Surrogate-model predictions for real and hypothetical materials:

When a (110)-oriented Re5Al8 surface in I4/m, No. 87 is calculated with ML-RPBE, the ΔE_H (RPBE) is -0.49 eV.
We ran ML-r2SCAN+D3 on amorphous Te0.68Si0.17Ge0.15 (remark: a learned potential made the glass) and found that its predicted E_gap (excl. tail states) is 1.08 eV.
We ran ML-r²SCAN on La2PdInO6 in P21/c, No. 14 and found that its predicted band gap Eg is 0.65 eV.
When Ga2AlO4 in C2/m, No. 12 is calculated with ML-r²SCAN (remark: without LO-TO splitting), the highest Γ-point phonon frequency is 784 cm-1.
We ran ML-r2SCAN+rVV10 on amorphous InGaZnOx (In:Ga:Zn = 75:22:3) (remark: a learned potential made the glass) and found that its formation energy is -1.82 eV per atom.
When Sb(0001)/TaC(110) is calculated with ML-r2SCAN+rVV10 (remark: this method failed a lab check), the work of separation W_sep is 1.72 J m⁻².
We ran ML-HSE06 on a (11-20)-oriented CsCa2In7Te3S8 surface in R-3m, No. 166 (from the bulk band edges) and found that its valence band maximum below the vacuum level is 5.29 eV.
We ran ML-r2SCAN+rVV10 on Hf(0001)/AlF3(10−10) (remark: this method failed a lab check) and found that its work of separation W_sep is 1.24 J m⁻².
We ran ML-r2SCAN+rVV10 with HSE06 band edges on Fe(110)/InTaO4(−111) and found that its n-type SBH is 1.76 eV.
When Sn on Bi's site in Bi2Mg4O9 in P-3c1 is calculated with ML-HSE06 (remark: further charges may be stable), the E(0/+) - E_VBM is 0.36 eV.
We ran ML-r²SCAN on CaLa2Rh4Sn3 in P-4m2 and found that its ωp is 2.94 eV.
When Pt3Ag on top of HfO2 is calculated with ML-r²SCAN (remark: a learned potential made the glass), the W_sep (unrelaxed) is 1.28 J m⁻².
We ran ML-r2SCAN with HSE06's shift on amorphous Zn0.52Zr0.35P0.06Nb0.07O1.55 (remark: a learned potential made the glass; this method failed a lab check) and found that its predicted Tauc band gap is 4.41 eV.
We ran ML-r²SCAN on a neutral missing O atom (VO) in K3ScIn2O6 in C2/m, No. 12 (in the oxygen-rich limit) and found that its E_form is 5.25 eV.
When tetragonal La2O2Te(101) covered by hexagonal Cr2AlC(0001) is calculated with ML-r2SCAN+rVV10 with HSE06 band edges (remark: this method failed a lab check), the n-type SBH is 1.15 eV.
We ran ML-r²SCAN on a (011)-oriented Ni4Pd5 surface in Immm, No. 71 and found that its vacuum work function is 4.60 eV.